Estimates, from a fitted model

For each compound: ML-estimated nanoindentation hardness [GPa]; ML-estimated θ_D [K]; ML-estimated enthalpy of formation [eV/atom]; ML-estimated melting point [K]
LiLaMo2O8 3.9, 337, -2.5, 1413
KS4H2As 1.0, 212, -0.48, 556
RuRhMg4 4.3, 335, -0.30, 1123
Mg(FeCd)2 2.9, 266, 0.05, 1033
ScPd2 5.0, 289, -0.8, 1734
C2H6Mg 2.1, 459, -0.16, 468
GaZr3C 8, 422, -0.78, 2228
IrOSe 7.8, 296, -0.61, 1528
LiV 1.0, 334, 0.14, 1023
LaPCo3 7.0, 327, -0.65, 1535
W5Nb2 5.6, 359, -0.06, 3024
Tl2SiBi2S6 (#147) 0.76, 166, -0.48, 884
TlBMo 5.3, 301, -0.04, 1557
Pt2YbSi2 6.8, 226, -1.0, 1810
AuRh 1.2, 249, 0.12, 1589
Cu0.03As1.94Te2.499Pd0.441 (#12) 1.7, 189, -0.13, 671
Sn2Eu2Te2S3 1.6, 184, -1.2, 1219
CuHoSrS3 2.9, 287, -1.9, 1586
Al3FeN4 16, 748, -1.3, 2140
ScRh3B0.85C0.15 10, 400, -0.74, 1864
YbY3Co9Ga2 6.9, 315, -0.35, 1433
V3KSe3 2.6, 234, -1.0, 1506
CaLaAgS3 2.2, 274, -1.9, 1542
Ni5Co 1.2, 463, -0.03, 1658
Cr2ScGe2 5.9, 404, -0.46, 1629
O13Sn9 4.6, 296, -1.7, 1167
Y0.06Bi1.94O3 3.3, 235, -1.3, 1173
SnNi4 4.0, 345, -0.18, 1444
Cu17Gd2 4.0, 299, -0.10, 1305
Fe6Sr 4.1, 331, 0.07, 1443
CdTb2Sr9Ba3Si8 2.6, 241, -0.50, 1458
Ta0.78W0.22C (Fm-3m) 16, 574, -0.61, 3728